These calculated values have been blurred a little, so none is exact.

The impurity segregation energy from the bulk that approximate r2SCAN (VASP, relaxed) assigns to B for Si in plane 3 (site 3, with 4 Si as neighbours) at a contact of amorphous Ni0.50Si0.50 on Si, sample 1 is -0.23 eV.
Within approximate r2SCAN, the upper limit of the migration energy for three-dimensional diffusion for zinc diffusing interstitially in orthorhombic yttrium trifluoride (q=+2) comes to 2.0 eV.
Note that the approximate r2SCAN+rVV10 interface separation energy for the antimony selenide (101)/ceria (110) interface is 0.3 J/m^2.
For the (2+/+) defect level above the top of the valence band of C on Al's site in α-Al2O3 (R-3c), approximate HSE06 yields 0.6 eV.
[approximate HSE06] The association energy ((Se_P–Sn_In)[0] from Se_P[+] + Sn_In[+] + 2 e⁻, > 0 is attractive) for Se on P's site next to Sn on In's site in zinc-blende InP (F-43m) is about -0.61 eV.
Our approximate r2SCAN (VASP, relaxed, k points: 4) estimate of the impurity segregation energy from the bulk for P substituting for Si in plane 5 (site 1, 4 Si neighbors) at the a-Ti0.50Si0.50/Si interface, sample 3 is about 0.14 eV.
The approximate r2SCAN (Ansatz, on a learned potential's structure, coarse mesh, cutoff ev: 650) result for the per-defect segregation energy of a (11-22) grain boundary in Ru with interstitial O at site 3 is 0.1 eV.
The approximate r2SCAN+rVV10 with HSE06 band edges number for the conduction band discontinuity ΔEc (positive if higher in the top layer) of an indium monoselenide/tin selenide van der Waals heterostructure is -1.1 eV.
